Estimates for ideal, clean interfaces

monoclinic LaTaO4(100) grown on trigonal Ag2BaS2(0001) by ML-predicted r2SCAN+rVV10 -> ideal work of separation 0.8 J/m2
tetragonal CoGa3(100) grown on cubic Pt(100) by ML-predicted r2SCAN+rVV10 -> ideal work of separation 4.42 J/m2
cubic TbHg(100) grown on tetragonal BiOCl(001) by ML-predicted r2SCAN+rVV10 (remark: this method failed a lab check: work of separation) -> ideal work of separation 1.94 J/m2
Pm-3m LuPd(100) on Fd-3m Ge(111) by ML-predicted r2SCAN+rVV10 (remark: this method failed a lab check: work of separation) -> ideal work of separation 2.91 J/m2
orthorhombic SrH2(100) grown on cubic AlAs(111)A by ML-predicted r2SCAN+rVV10 -> ideal work of separation 1.46 J/m2
cubic TiRu(111) grown on orthorhombic K2Se3(110) by ML-predicted r2SCAN+rVV10 (remark: this method failed a lab check: work of separation) -> ideal work of separation 2.58 J/m2
tetragonal La2BiO2(103) grown on cubic TlBr(110) by ML-predicted r2SCAN+rVV10 (remark: this method failed a lab check: work of separation) -> ideal work of separation 0.65 J/m2
I-42d CuInSe2(101) on P-3m1 SrMg2As2(10-11) by ML-predicted r2SCAN+rVV10 -> ideal work of separation 0.65 J/m2
tetragonal MnIr(101) grown on cubic Ag(111) by ML-predicted r2SCAN+rVV10 -> ideal work of separation 2.73 J/m2
hexagonal Ho(10-10) grown on hexagonal LaCu2(10-11) by ML-predicted r2SCAN+rVV10 -> ideal work of separation 2.39 J/m2
trigonal IrGe4(0001) grown on cubic Au(100) by ML-predicted r2SCAN+rVV10 -> ideal work of separation 2.27 J/m2
cubic TaIr3(110) grown on cubic ZrRu(100) by ML-predicted r2SCAN+rVV10 -> ideal work of separation 5.36 J/m2